Machine-learning estimates, not calculations

With surrogate r2SCAN+rVV10, we obtain for the cubic PtSn<sub>2</sub>(110)/cubic KMgH<sub>3</sub>(110) interface (remark: this method failed a lab check: work of separation) a work of separation of 0.73 J/m².
With surrogate r2SCAN+rVV10, we obtain for the rhombohedral Bi<sub>3</sub>Se<sub>4</sub>(0001)/rhombohedral GeTe(11-20) interface (remark: this method failed a lab check: work of separation) a work of separation of 0.27 J/m².
Calculations on the cubic Mo(100)/cubic LaRh<sub>2</sub>(110) interface with surrogate r2SCAN+rVV10 yield a work of separation of 4.21 J/m².
Calculations on the orthorhombic YF<sub>3</sub>(010)/tetragonal MnO<sub>2</sub>(110) interface with surrogate r2SCAN+rVV10 yield a work of separation of 0.74 J/m².
With surrogate r2SCAN+rVV10, we obtain for I41/amd Mo2N(001) on Cmcm ScSi(111) a work of separation of 3.07 J/m².
Calculations on Pt(001) on Nb2O5(110) (B-type pentoxide structure) with surrogate r2SCAN+rVV10 (remark: this method failed a lab check: a work of adhesion's change between two substrates) yield a work of separation of 1.13 J/m².
Calculations on the hexagonal AuSn(10-11)/cubic RbI(110) interface with surrogate r2SCAN+rVV10 (remark: this method failed a lab check: work of separation) yield a work of separation of 0.41 J/m².
Calculations on Ag(001) on LaPO4(010) (monazite structure) with surrogate r2SCAN+rVV10 (remark: this method failed a lab check: a work of adhesion's change between two substrates) yield a work of separation of 0.51 J/m².